Machine-learning estimates, not calculations

ZrSiO4, Nb(i), q = +3, zircon-type; ML-predicted r2SCAN; migration energy 0.56 eV
rhombohedral perovskite LaAlO3, Ti substituting for La and substitutional N on the O site side by side; ML-estimated HSE06; binding energy of the complex formed via N_O(-1) + Ti_La(0) → N_O–Ti_La(-1) 0.38 eV
bixbyite In2O3, interstitial Mn atom in the +1 charge state; ML-predicted HSE06; kinetic barrier to long-range diffusion 0.83 eV
silicon, interstitial O atom and one Na atom in an interstitial position on neighbouring sites; estimated HSE06; neutral complex dissociation energy 0.35 eV
beta-Si3N4 in P63/m, interstitial Cr atom in the first coordination shell of one Li atom in place of a host Si atom; ML-predicted HSE06; binding energy of the neutral pair 6.64 eV
monoclinic ZrO2 in P21/c, complex of interstitial F and Na at a site normally held by Zr at nearest-neighbour separation; surrogate HSE06; binding energy (attraction positive) for Na_Zr(-3) + F_i(-1) → Na_Zr–F_i(-4) 0.05 eV
wurtzite ZnO in P63mc, F on O's site next to interstitial F; estimated HSE06; fixed-charge binding energy (q = 0) 1.1 eV
SiC in F-43m, Ni migration by the interstitial mechanism, 3C, charge +2; ML-estimated HSE06; migration barrier 2.9 eV